# Output of a DFT surrogate for materials that may not exist

PtReHf₂(111) surface in #225 by ML-r²SCAN → surface energy σ 2.3 J/m²
In₂Ge₂S₃ in #156 by ML-r2SCAN+rVV10 → hole mass 0.5 m0
Rh (001)/Ta₂O₅ (110) (B-type pentoxide type) interface by ML-r2SCAN+rVV10 with HSE06 band edges → electron barrier height 2.0 eV
ZnTe (110)/YCu₅ interface by ML-r2SCAN with HSE06 band edges (remark: this method failed a lab check) → electron barrier height 0.8 eV
AlGaAs₂ (110)/Rh₂Ge interface by ML-r²SCAN → interface energy 0.6 J/m²
LiAlS₂ (lithium aluminum disulfide) in #122 by ML-HSE06 → optical permittivity ε_opt 4.0
K₂TiO₄ in #15 by ML-r2SCANh (remark: without LO-TO splitting) → highest optical phonon frequency at Γ 987 cm^-1
AuRb₃Si₄ in #59 by ML-r²SCAN → rigidity modulus 11 GPa
amorphous Zr79Te14Ag7 oxide by ML-r²SCAN (remark: a learned potential made the glass) → ε(0) 22
a-SiO₂/a-HfO₂ interface with ZrO_x interlayer (Zr dose 3.6×10¹⁴ cm⁻²) by ML-r²SCAN (remark: a learned potential made the glass; this method failed a lab check; the HfO2 is largely crystalline) → threshold voltage shift ΔVth -0.09 V
a-Si–La–O–N (25.4 at.% Si, 13.1 at.% La, 43.7 at.% O and 17.8 at.% N) by ML-r²SCAN (remark: a learned potential made the glass) → energy of formation (E_form) -2.6 eV per atom
tetragonal CuAlS₂ (101)/rhombohedral Cr₂O₃ (011̄2) by ML-r2SCAN+rVV10 with HSE06 band edges → valence band step from the substrate to the film 1.9 eV